Provenance: each value below was estimated by a machine-learned model emulating the named method, and none was calculated or measured. Some random noise has been added.

Checked the ML-predicted HSE06 pairing energy (isolated neutral defects minus neutral pair, positive if bound) for silicon with P on the Si sublattice sitting right next to the Pd interstitial and got about 0.63 eV.
Evaluating the attachment energy (one extra neutral interstitial joining a neutral cluster, positive if bound) for interstitial Au held at the vacancy-centred Sb4V cluster in germanium with ML-predicted HSE06 gives about 2.5 eV.
For reference, the ML-predicted HSE06 pair binding strength (energy by which the neutral pair lies below its separate neutral constituents) for germanium with Mo at an interstitial site sitting right next to substitutional H on the Ge site is 2.6 eV.
The ML-predicted HSE06 value of the pair binding strength (energy by which the neutral pair lies below its separate neutral constituents) for a complex of the Re_Si substitutional defect and interstitial C at nearest-neighbour separation in SiGe (F-43m) is 2.2 eV.
The ML-predicted HSE06 pair dissociation energy (energy needed to split the neutral pair into isolated neutral defects) for a defect pair in SiGe, ordered as zinc blende (the real alloy is random) with one Al atom in place of a host Ge atom next to the B_Ge substitutional defect is about 0.0 eV.
Within ML-predicted HSE06, the pair binding energy for a pair of adjacent defects in SiGe, ordered as zinc blende (the real alloy is random) comprising P substituting for Ge and a single Cr atom replacing Ge (remark: all defects neutral) comes to 1.5 eV.
For the W_Si substitutional defect directly beside H at an interstitial site in Si, we find the ML-predicted HSE06 defect binding energy (pair and separate parts all uncharged, positive means bound) to be 2.3 eV.
